Task: estimate the ML-r2SCAN with HSE06 band edges result for Au_Ga in gallium nitride (space group P63mc) (in the growth regime where the defect forms most readily) (remark: further charges may be stable).
Answer: defect formation energy with E_F halfway between the VBM and CBM 6.5 eV

Task: estimate the ML-r2SCAN+rVV10 result for amorphous Fe58Ge31B11 oxide (remark: a learned potential made the glass).
Answer: formation energy E_f -2.0 eV/atom

Q: What does ML-r2SCAN meta-GGA give for the (021) surface of InGaZnGeAs4 (space group P222)?
A: The γ_surf is 0.7 J/m^2.

Task: estimate the ML-r2SCAN meta-GGA result for Sc3Nd4Tb2Ge6 (space group Pm).
Answer: ω_p 1.6 eV

Q: What does an ML model of the study of a defect (r2SCAN, against HSE06's band edges) give for Al_Fe in Fe2NaK3O8 (space group P-3m1) (remark: further charges may be stable)?
A: The defect formation energy E_f (E_F at midgap, most favorable chemical potentials) is 1.7 eV.

Q: What does ML-r2SCAN+rVV10 give for amorphous silicon magnesium oxynitride (Si0.76Mg0.24O1.302N0.305) (remark: a learned potential made the glass)?
A: The formation energy E_f is -2.6 eV/atom.

Q: What does ML-r2SCAN+rVV10 give for rhombohedral BaTiF6 (10-10) grown on α-AlAsO4 (01-12) (remark: this method failed a lab check)?
A: The work of separation per unit area is 1.0 J/m^2.

Q: What does ML-r2SCAN+rVV10 give for TaN (10-11) (P-6m2) grown on trigonal Ge2As2Te5 (0001), coincidence cell 2 (remark: this method failed a lab check)?
A: The work of separation per unit area is 2.3 J/m^2.

Task: estimate the ML-r2SCAN+rVV10 result for the (100) surface of HfCu2O4 (space group C2/m).
Answer: valence band maximum below the vacuum level 6.0 eV

Task: estimate the ML-r2SCANh result for Ca6SiO8 (space group Fm-3m) (remark: without LO-TO splitting).
Answer: maximum zone-center phonon frequency (no LO-TO splitting) 604 cm-1

Task: estimate the ML-r2SCAN meta-GGA result for the (001) surface of Sc2ReC2 (space group Pnma).
Answer: work function φ 3.8 eV

Task: estimate the ML-r2SCAN with HSE06's shift result for a-Hf0.89W0.11Ox (remark: a learned potential made the glass; this method failed a lab check).
Answer: predicted optical band gap (Tauc) 4.3 eV

Q: What does ML-r2SCAN, quasi-harmonic to first order give for Ni2P2O7 (space group Imma)?
A: The r2SCAN-calculated average linear thermal expansivity at room temperature is 7 ×10⁻⁶ K⁻¹.

Task: estimate the ML-RPBE result for the (11-20) surface of GaIrNb (space group P-6m2).
Answer: E_ad of N using RPBE -1.0 eV

Task: estimate the ML-r2SCAN+rVV10 result for Sc2Te2S (space group Pm).
Answer: electron effective mass 0.7 m_e

Task: estimate the ML-r2SCAN with hybrid band edges result for the a-La0.5Tm0.5O1.09N0.27/Si insulator-semiconductor interface (remark: a learned potential made the glass; this method failed a lab check; 4f levels left out).
Answer: conduction band offset (CBO, La0.5Tm0.5O1.09N0.27 relative to Si) 1.2 eV